Within ML-r²SCAN+rVV10 shifted to the HSE06 gap, S1 Se2 Si1 Tl2 [C2/m, monoclinic] is found to have an estimated onset–gap separation (E_onset − E_gap) of 0.364 eV.